Fe3In [P63/mmc], neutral Fe vacancy, Fe-rich by ML-r2SCAN → defect formation energy (no ionic relaxation) 1.1 eV
Cu3Ga [Pm-3m], neutral Cu vacancy, Cu-rich by ML-r2SCAN → defect formation energy (no ionic relaxation) 0.8 eV
K3AuGe4 [Pmmn], neutral Au vacancy, Au-rich by ML-r2SCAN → defect formation energy (no ionic relaxation) 1.9 eV
ScHgH28C29IO10 [P-1], neutral vacancy on the scandium sublattice (V_Sc), Sc-rich by ML-r2SCAN → defect formation energy (no ionic relaxation) 15 eV
Mg-Rh-Ag compound Mg2RhAg [Fm-3m], neutral vacancy on the rhodium sublattice (V_Rh), Rh-rich by ML-r2SCAN → defect formation energy (no ionic relaxation) 1.2 eV
gold arsenide (AuAs) [Cmcm], neutral vacancy on the arsenic sublattice (V_As), As-rich by ML-r2SCAN → defect formation energy (no ionic relaxation) 1.5 eV
K6NbP3O [P2_13], neutral vacancy on the potassium sublattice (V_K), K-rich by ML-r2SCAN+rVV10 → defect formation energy (no ionic relaxation) 2.1 eV
Ca2SiO4 [Cmc2_1], neutral vacancy on the silicon sublattice (V_Si), Si-rich by ML-r2SCAN → defect formation energy (no ionic relaxation) 15 eV
lithium calcium telluride (Li2CaTe2) [P-3m1], neutral vacancy on the lithium sublattice (V_Li), Li-rich by ML-r2SCAN → defect formation energy (no ionic relaxation) 2.6 eV
Pt-Al compound PtAl2 [Pnma], neutral vacancy on the aluminum sublattice (V_Al), Al-rich by ML-r2SCAN → defect formation energy (no ionic relaxation) 1.9 eV
lanthanum thallium oxide (La6TlO12) [R-3], neutral vacancy on the oxygen sublattice (V_O), O-rich by ML-r2SCAN → defect formation energy (no ionic relaxation) 1.2 eV
ZrIn2Ge3BiIr2 [P-31m], neutral vacancy on the germanium sublattice (V_Ge), Ge-rich by ML-r2SCAN → defect formation energy (no ionic relaxation) 1.6 eV
Y [Fm-3m], neutral Y vacancy, Y-rich by ML-r2SCAN → defect formation energy (no ionic relaxation) 1.9 eV
strontium manganese copper antimonide (Sr2Mn4CuSb3) [P-4m2], neutral vacancy on the antimony sublattice (V_Sb), Sb-rich by ML-r2SCAN → defect formation energy (no ionic relaxation) 3.4 eV
Nb9P3Ru5Pt [C2], neutral P vacancy, P-rich by ML-r2SCAN → defect formation energy (no ionic relaxation) 4.0 eV
ordered BeSe0.875S0.125 [P-1], neutral vacancy on the selenium sublattice (V_Se), Se-rich by ML-r2SCAN+rVV10 → defect formation energy (no ionic relaxation) 5 eV